formula	symmetry	system	functional	phonon thermal conductivity of the isotopically pure crystal [W m-1 K-1]
LiNd<sub>2</sub>RuO<sub>6</sub>	P2<sub>1</sub>/c	calculated at 300 K	ML-r2SCAN meta-GGA	3.7